According to ML-r²SCAN, Ca5Ag6B6As4Rh7 (P1, triclinic) has a formation energy of -0.56 eV per atom.